Estimates, from a fitted model

# ML-estimated dielectric constant; ML-estimated band gap [eV]; ML-estimated melting temperature T_m [kelvin]; ML-estimated bulk modulus [GPa]
Br3F7MnSn3 is 13.6 3.5 562 22.4
K6CdCl8 is 5.4 6.0 880 18.2
LuSc2O4 is 17.0 4.8 2352 181
KNa0.04Ag0.96CO3 is 9.4 3.7 884 38.7
NaZnNbO4 is 13.0 3.8 1357 97
HoScS3 is 21.0 2.1 1736 82
Nb3Se4ClO15 is 22.3 3.4 994 36.6
K4ZnMo3O12 is 7.7 4.0 1081 30.5
Ba0.6Cu0.4F2 is 10.8 3.7 1263 51
Lu4Ge3O12 is 9.8 5.5 2119 135
Ca2NdNbO6 is 28.5 3.9 2417 137
AgTa0.08Nb0.92O3 is 209 2.8 1445 152
I0.25Cl1.75O7 is 4.86 4.8 253 11.7
ScTaO4 is 23.4 5.1 2316 195
Ba0.71Cd0.29SeO3 is 9.4 4.5 1145 41.6
Y7Hf3Nb3O24 is 25.1 4.0 2346 151
NiMnF4 is 5.8 6.3 1280 98
Cr2Fe3Ge3O12 is 11.5 2.4 1697 170
Mn3Y10Co3O24 is 16.1 1.7 1981 168
TaAlSnO6 is 18.3 4.5 1939 221
LuFeS3 is 17.7 0.79 1491 69
Cu0.6Co0.4Bi2O4 is 23.6 1.7 1227 64
Rb2Bi2Mo2W3O19 is 29.0 2.9 1147 62
Sr2CuSi2O7 is 7.9 3.2 1847 99